| compound | space group | system | functional | remark | ionization potential [eV] |
|---|---|---|---|---|---|
| Gd₂AlSbO₇(010) surface | Imma | from the bulk band edges | ML-HSE06 | - | 6.24 |
| K₂Sc₂Cr₂CdF₁₄(213) surface | I4/mmm | from the bulk band edges | ML-r2SCAN+U | - | 4.45 |
| La₃SnO₆(10-11) surface | R-3 | from the bulk band edges | ML-r2SCAN | - | 3.85 |
| HgAsS(100) surface | Pnma | from the bulk band edges | ML-HSE06 | - | 5.34 |
| rubidium auride oxide (Rb₃AuO) | Pm-3m | (210)-oriented surface, from the bulk band edges | ML-r2SCAN+rVV10 | - | 2.36 |
| Be₂Si₄C₅(001) surface | P4₂/nmc | from the bulk band edges | ML-HSE06 | - | 4.49 |
| La₃WO₆(111) surface | P2/m | from the bulk band edges | ML-r2SCAN | - | 3.05 |
| Ba₄Sn₃S₁₀(100) surface | I4/mmm | from the bulk band edges | ML-HSE06 | - | 5.48 |
| NaTmTiO4 | P4/nmm | (102) surface, from the bulk band edges | ML-HSE06 | 4f levels left out | 6.60 |
| SrZr3O7 | P21/m | (101) surface, from the bulk band edges | ML-HSE06 | - | 7.25 |
| Sr₇Cr₄O₁₂(011) surface | P2₁/c | from the bulk band edges | ML-HSE06 | - | 3.47 |
| neodymium chromite (NdCrO₃) | Pnma | (101)-oriented surface, from the bulk band edges | ML-HSE06 | 4f levels left out | 5.36 |
| K₃AuPb₄(110) surface | Pmmn | from the bulk band edges | ML-HSE06 | - | 2.59 |
| Mg13Si2Se3S14 | C2/m | (10-1) surface, from the bulk band edges | ML-r2SCAN+rVV10 | - | 5.38 |
| BeCrP2O7 | P21 | (101) surface, from the bulk band edges | ML-r2SCAN+U | - | 5.96 |
| NaGa(CO₃)₂(0001) surface | R-3 | from the bulk band edges | ML-r2SCAN | - | 5.53 |
| Y4TiO4S4 | C2/m | (20-1) surface, from the bulk band edges | ML-r2SCAN | - | 6.28 |
| Sr₃Si₂P₄(001) surface | C2/c | from the bulk band edges | ML-r2SCAN+rVV10 | - | 4.25 |
| Ag₂IrF₆(10-10) surface | P-3m1 | from the bulk band edges | ML-r2SCAN | - | 6.39 |
| TmAc2O4Br | P4/mmm | (001) surface, from the bulk band edges | ML-r2SCAN | 4f levels left out | 6.64 |
| GeN2 | Pa-3 | (110) surface, from the bulk band edges | ML-r2SCAN | - | 5.95 |
| CuPt₂S₄(10-2) surface | P2/m | from the bulk band edges | ML-HSE06 | - | 5.95 |
| Cs₃OsO₆(10-10) surface | P6₃/mmc | from the bulk band edges | ML-HSE06 | - | 4.29 |
| CoPtCl₆(0001) surface | R-3 | from the bulk band edges | ML-HSE06 | - | 8.42 |
| La2ScSbO7 | Imma | (011) surface, from the bulk band edges | ML-r2SCAN | - | 5.62 |
| Sb₃AsTe₆(10-1) surface | P2₁/m | from the bulk band edges | ML-r2SCAN+rVV10 | - | 4.63 |
| 6H-Ba₃ZnSb₂O₉(0001) surface | - | from the bulk band edges | ML-r2SCAN | - | 5.33 |
| Y2NiPtO6 | C2/m | (20-1) surface, from the bulk band edges | ML-r2SCAN+U | - | 4.85 |
| PmGd₃AsO₈(001) surface | C2/c | from the bulk band edges | ML-HSE06 | 4f levels left out | 5.02 |
| La₄Sn₃O₁₂(11-26) surface | R-3 | from the bulk band edges | ML-r2SCAN | - | 5.87 |
| CsB₅O₆(OH)₄·2H₂O(010) surface | Aea2 | from the bulk band edges | ML-r2SCAN+rVV10 | - | 7.12 |
| Ga5As2PS3 | Pmm2 | (010) surface, from the bulk band edges | ML-HSE06 | - | 6.04 |